These notes report only estimates from a machine-learned model of what the named methods would give, not calculations or measurements. Some random noise has been added.

Method: ML-estimated HSE; property: binding energy of the complex (energy cost of separating the pair) for neutral defects; structure: the Cr(Ga)–N(P) pair in gallium monophosphide; value: 0.9 eV.
For Fe on Ge's site next to N on Ge's site in diamond-cubic Ge (Fd-3m), the binding energy (positive if they attract) (between neutral defects) expected from ML-estimated HSE is 1.8 eV.
The ML-estimated HSE functional places the pair binding energy for neutral pair from neutral constituents (energy cost of separating the pair) for a nearest-neighbor Al_{Ge}–N_{Ge} pair in zincblende SiGe (alloy with ordered site occupancy) at 1.25 eV.
With the ML-estimated HSE functional, the binding energy Eb for neutral pair from neutral constituents (> 0 is attractive) for La at a substitutional site paired with a W interstitial in Ge works out to 1.9 eV.
Entry for the In2V complex in diamond-cubic Ge (Fd-3m) with interstitial S attached (remark: all defects neutral): ML-estimated HSE incremental interstitial binding energy = 3.6 eV.
